Surrogate-model predictions

P63mc AlN(10-10) on Fm-3m BaS(100) | estimated r2SCAN+rVV10 | work of separation: 0.8 J/m²
Fm-3m LaMg3(100) on Pm-3m HfRu(100) | estimated r2SCAN+rVV10 | work of separation: 4 J/m²
hexagonal GaN(10-10)/orthorhombic CdP2(100) stack | estimated r2SCAN+rVV10 | work of separation: 1.3 J/m²
ζ-Fe2N-type W2C(010)/cubic ZrB12(111) stack | estimated r2SCAN+rVV10 | work of separation: 5.3 J/m²
hexagonal V2AlC(0001)/yellow TlI(001) stack | estimated r2SCAN+rVV10 (remark: this method failed a lab check: work of separation) | work of separation: 1.5 J/m²
film of Sb(0001) on CaF2(110) | estimated r2SCAN+rVV10 (remark: this method failed a lab check: a work of adhesion's change between two substrates) | work of separation: 0.3 J/m²
film of Na(110) on Nb2C(01−12) | estimated r2SCAN+rVV10 (remark: this method has passed no lab check, and failed one on pairs that react) | work of separation: 1.1 J/m²
CsCl-type HoRh(111)/hexagonal CdSe(0001)A stack | estimated r2SCAN+rVV10 (remark: this method failed a lab check: work of separation) | work of separation: 2 J/m²